Formula  Symmetry  Method  Vibrational contribution to the free energy at 1000 K [meV per atom]
B$_2$Se$_4$Sr  No. 9  ML-DFT (r2SCAN)  -349
Sc5Ca3N8  R-3m  ML-DFT (r2SCAN)  -208
F$_7$InK$_2$Ni  No. 62  ML-r²SCAN+U  -328
KGaO2  Pna21  ML-DFT (r2SCAN)  -276
CaLa$_2$Te$_4$  No. 122  ML-r²SCAN+rVV10  -516
AgCaF$_6$Ga  No. 163  ML-DFT (r2SCAN)  -320
FrH$_2$C$_{10}$O$_8$V$_4$  No. 2  ML-DFT (r2SCAN)  -104
NiO$_4$Pt  No. 65  ML-r²SCAN+U  -182
O$_{12}$Te$_4$V  No. 1  ML-DFT (r2SCAN)  -216
Al$_3$Ge$_9$Mn$_2$O$_{19}$Sc$_3$  No. 2  ML-DFT (r2SCAN)  -220
Al$_{12}$AuSc$_4$  No. 229  ML-r²SCAN+rVV10  -304
Al$_6$Ir$_7$Y$_4$  No. 229  ML-DFT (r2SCAN)  -381
CoRhF5  C2/c  ML-r²SCAN+U  -270
SrCd2S3  Immm  ML-DFT (r2SCAN)  -438
K$_2$P$_2$S$_6$Sn  No. 147  ML-r²SCAN+rVV10  -364
Rb2ScAl9C2Se12  P-4m2  ML-DFT (r2SCAN)  -346